Predictions of a model fitted to DFT (not simulated directly):

amorphous (Ta2O5)0.4(Li2O)0.39(Bi2O3)0.21 by ML-r2SCAN with HSE06's shift (remark: a learned potential made the glass; this method failed a lab check) → predicted optical band gap E_g from the Tauc plot 4.21 eV
amorphous Ge4P5Te91 (at.%) by ML-r2SCAN with HSE06's shift (remark: a learned potential made the glass; this method failed a lab check) → predicted optical band gap E_g from the Tauc plot 0.48 eV
amorphous Ta61Si39 oxynitride with 50% N by ML-r2SCAN with HSE06's shift (remark: a learned potential made the glass; this method failed a lab check) → predicted optical band gap E_g from the Tauc plot 3.35 eV
amorphous (Nb2O5)0.47(Ta2O5)0.32(Al2O3)0.21 by ML-r2SCAN with HSE06's shift (remark: a learned potential made the glass; this method failed a lab check) → predicted optical band gap E_g from the Tauc plot 4.36 eV
amorphous Ge0.65Si0.35O1.74N0.17 by ML-r2SCAN with HSE06's shift (remark: a learned potential made the glass; this method failed a lab check) → predicted optical band gap E_g from the Tauc plot 4.68 eV
amorphous SiO2–GeO2 (81 mol% SiO2, 19 mol% GeO2) by ML-r2SCAN with HSE06's shift (remark: a learned potential made the glass; this method failed a lab check) → predicted optical band gap E_g from the Tauc plot 6.22 eV
amorphous MgO–In2O3–P2O5 (91.3 mol% MgO, 4.3 mol% In2O3, 4.3 mol% P2O5) by ML-r2SCAN with HSE06's shift (remark: a learned potential made the glass; this method failed a lab check) → predicted optical band gap E_g from the Tauc plot 3.91 eV
amorphous Al2O3–HfO2–Lu2O3 (73.9 mol% Al2O3, 19.8 mol% HfO2, 6.3 mol% Lu2O3) by ML-r2SCAN with HSE06's shift (remark: a learned potential made the glass; this method failed a lab check) → predicted optical band gap E_g from the Tauc plot 5.89 eV
amorphous Bi18Ag4Ge44Sb34 (at.%) by ML-r2SCAN with HSE06's shift (remark: a learned potential made the glass; this method failed a lab check) → predicted optical band gap E_g from the Tauc plot 0.27 eV
amorphous HfO2–SiO2–BaO–Al2O3 (86.4 mol% HfO2, 6 mol% SiO2, 7 mol% BaO, 0.5 mol% Al2O3) by ML-r2SCAN with HSE06's shift (remark: a learned potential made the glass; this method failed a lab check) → predicted optical band gap E_g from the Tauc plot 5.56 eV
amorphous (SiO2)0.35(SnO2)0.35(MgO)0.3 by ML-r2SCAN with HSE06's shift (remark: a learned potential made the glass; this method failed a lab check) → predicted optical band gap E_g from the Tauc plot 3.74 eV
amorphous (Ta2O5)0.361(WO3)0.558(GeO2)0.082 by ML-r2SCAN with HSE06's shift (remark: a learned potential made the glass; this method failed a lab check) → predicted optical band gap E_g from the Tauc plot 4.16 eV
amorphous Ga15Sb42S43 (at.%) by ML-r2SCAN with HSE06's shift (remark: a learned potential made the glass; this method failed a lab check) → predicted optical band gap E_g from the Tauc plot 0.68 eV
amorphous Ge22Te32Se46 (at.%) by ML-r2SCAN with HSE06's shift (remark: a learned potential made the glass; this method failed a lab check) → predicted optical band gap E_g from the Tauc plot 1.11 eV
amorphous B2O3–In2O3 (79 mol% B2O3, 21 mol% In2O3) by ML-r2SCAN with HSE06's shift (remark: a learned potential made the glass; this method failed a lab check) → predicted optical band gap E_g from the Tauc plot 4.99 eV
amorphous Nb24Ge12As21Te43 (at.%) by ML-r2SCAN with HSE06's shift (remark: a learned potential made the glass; this method failed a lab check) → predicted optical band gap E_g from the Tauc plot 1.16 eV
amorphous Ge20Te71S9 (at.%) by ML-r2SCAN with HSE06's shift (remark: a learned potential made the glass; this method failed a lab check) → predicted optical band gap E_g from the Tauc plot 0.66 eV
amorphous Ge5P6Te6Se83 (at.%) by ML-r2SCAN with HSE06's shift (remark: a learned potential made the glass; this method failed a lab check) → predicted optical band gap E_g from the Tauc plot 1.37 eV
amorphous Al0.7La0.16Si0.14O0.67N0.6 by ML-r2SCAN with HSE06's shift (remark: a learned potential made the glass; this method failed a lab check) → predicted optical band gap E_g from the Tauc plot 4.50 eV
amorphous Ta56La29Nb15 oxide by ML-r2SCAN with HSE06's shift (remark: a learned potential made the glass; this method failed a lab check) → predicted optical band gap E_g from the Tauc plot 4.66 eV
amorphous Zr53Nb35Ti12 oxide by ML-r2SCAN with HSE06's shift (remark: a learned potential made the glass; this method failed a lab check) → predicted optical band gap E_g from the Tauc plot 4.29 eV
amorphous (Li2O)0.349(SiO2)0.411(ZrO2)0.219(Y2O3)0.021 by ML-r2SCAN with HSE06's shift (remark: a learned potential made the glass; this method failed a lab check) → predicted optical band gap E_g from the Tauc plot 5.70 eV
amorphous Ti68Y32 oxide by ML-r2SCAN with HSE06's shift (remark: a learned potential made the glass; this method failed a lab check) → predicted optical band gap E_g from the Tauc plot 4.23 eV
amorphous Nb40Ga19Sb37Se4 (at.%) by ML-r2SCAN with HSE06's shift (remark: a learned potential made the glass; this method failed a lab check) → predicted optical band gap E_g from the Tauc plot 1.87 eV